Within ML-r2SCAN, the magnesium titanium boride MgTi2B6 [R-3m, #166] is found to have an unscreened plasma frequency ωp from the r²SCAN functional of 3.51 eV.
Within ML-r2SCAN with HSE06 band edges, a Mn_Mg center in Ca1 Mg3 N4 Si1 [I41/a, #88] (remark: further charges may be stable) is found to have an E(0/−) - E_VBM of 3.47 eV.